Surrogate-model predictions

At the ML-r²SCAN+rVV10 level, the Nb₃Ge(111)/KDyS₂(0001) interface (remark: this method failed a lab check: work of separation) shows a work of separation per unit area of 0.44 J m⁻².
At the ML-r²SCAN+rVV10 level, the Be(0001)/Ti₂GaC(10-10) interface shows a work of separation per unit area of 2.08 J m⁻².
According to ML-r²SCAN+rVV10, P63/mmc Ti3SiC2(0001) on P-3m1 SrMg2Sb2(0001) (remark: this method failed a lab check: work of separation) has a work of separation per unit area of 2.08 J m⁻².
At the ML-r²SCAN+rVV10 level, the Er(0001)/NbP(101) interface shows a work of separation per unit area of 4 J m⁻².
At the ML-r²SCAN+rVV10 level, Pm-3m VRh3(111) on P42/mnm IrO2(101) shows a work of separation per unit area of 3.82 J m⁻².
According to ML-r²SCAN+rVV10, B-terminated rhombohedral MoB2-structured MoB₂(0001) covered by Zn(0001) (remark: this method has passed no lab check, and failed one on pairs that react) has an interface separation energy of 1.65 J m⁻².
According to ML-r²SCAN+rVV10, the Sr(10-10)/CaBr₂(100) interface (remark: this method failed a lab check: work of separation) has a work of separation per unit area of 0.44 J m⁻².
According to ML-r²SCAN+rVV10, the Nb₃Si(100)/BaSe₃(100) interface (remark: this method failed a lab check: work of separation) has a work of separation per unit area of 2.88 J m⁻².
According to ML-r²SCAN+rVV10, the FeP₂(101)/AlP(100) interface has a work of separation per unit area of 2.03 J m⁻².
At the ML-r²SCAN+rVV10 level, the TiGa₃(101)/Ho(0001) interface shows a work of separation per unit area of 3.15 J m⁻².
According to ML-r²SCAN+rVV10, the Pb(100)/rhombohedral Al₂O₃(01-12) interface (remark: this method failed a lab check: work of separation) has a work of separation per unit area of 0.6 J m⁻².
According to ML-r²SCAN+rVV10, F-43m CdS(111)A on F-43m AlAs(111)A has a work of separation per unit area of 1.39 J m⁻².